Estimated by a model fitted to DFT

ML-r²SCAN+rVV10 predicts that tetragonal BaO2(001)/cubic SrZrO3(100) has a work of separation of 0.8 J/m².